Estimates, from a fitted model

Columns: ML-estimated thermal conductivity λ [W/(m K)]; ML-estimated enthalpy of formation ΔH_f [eV/atom]; ML-estimated volume per atom [Å³]; ML-estimated bulk modulus [GPa]
Sr8Re2W3O24: 1.42 -2.71 13.28 95
MoMgO₃ [R3̄]: 8.5 -2.44 10.60 166
AlSiTe3: 1.24 -0.37 29.3 32.1
Y4RuSbPt: 2.39 -0.87 24.6 81
Cs3NaCu3Cl10: 0.59 -1.51 27.0 18.1